Surrogate-model predictions

Task: estimate the ML-estimated r²SCAN+rVV10 result for Fm-3m Pt(111) on P63/mmc K3As(0001) (remark: this method failed a lab check: work of separation).
Answer: work of separation 1.1 J/m²

Q: What does ML-estimated r²SCAN+rVV10 give for Fm-3m Yb(100) on Pnnm FeSe2(101) (remark: this method failed a lab check: work of separation)?
A: The work of separation is 2 J/m².